Machine-learning estimates, not calculations

Compound, Symmetry, System, Method, Result
monoclinic HfO2, P21/c, I on O's site next to Y on Hf's site, surrogate HSE06, "E_bind (neutral defects, positive means attraction) 5.31 eV"
h-boron nitride, -, carbon–silicon defect pair (CN–SiB), estimated HSE06, "E_bind (C_{N}⁰ + Si_{B}⁺ -> (C_{N}–Si_{B})⁺, positive means attraction) 0.16 eV"
anatase titanium(IV) oxide, "I4_1/amd, No. 141", hafnium–oxygen defect pair (Hf_{Ti}–O_{i}), estimated HSE06, "E_bind (Hf_{Ti}⁰ + O_{i}²⁻ -> (Hf_{Ti}–O_{i})²⁻, positive means attraction) 0.18 eV"
wurtzite zinc monoxide, "P6_3mc, No. 186", carbon–vacancy defect pair (CO–VO), ML-HSE06, "E_bind (neutral defects, positive means attraction) 0.39 eV"
gallium(III) antimonide-I, -, sodium–silicon defect pair (NaGa–SiGa), surrogate HSE06, "E_bind (Na_{Ga}²⁻ + Si_{Ga}⁺ -> (Na_{Ga}–Si_{Ga})⁻, positive means attraction) 0.55 eV"
3C-carborundum, -, fluorine–oxygen defect pair (F_{i}–O_{i}), surrogate HSE06, "E_bind (E_F at the CBM, positive means attraction) 0.85 eV"
periclase (magnesium monoxide), -, chlorine–phosphorus defect pair (ClO–PO), surrogate HSE06, "E_bind (Cl_{O}⁺ + P_{O}⁰ -> (Cl_{O}–P_{O})⁺, positive means attraction) 0.25 eV"
wurtzite gallium mononitride, -, manganese–sodium defect pair (Mn_{i}–Na_{i}), ML-predicted HSE06, "E_bind (neutral defects, positive means attraction) 0.28 eV"